* amorphous Sb46La42Al7Y5 oxynitride with 15% N: an ML model of a learned potential density 5.40 g/cm³